Machine-learning estimates for possibly hypothetical materials (not calculations)

[ML-r²SCAN+rVV10] SrV2F12 (1-11) surface [#2], from the bulk band edges: electron affinity = 7.04 eV
[ML-DFT-HSE06] CdSb-type ZnAs (100) surface, from the bulk band edges: electron affinity = 4.18 eV
[ML-DFT-r2SCAN] CeO2 [Fm-3m], (110) surface, from the bulk band edges: electron affinity = 3.33 eV
[ML-DFT-HSE06] RuP4 [P-1], (01-2) surface, from the bulk band edges: electron affinity = 3.81 eV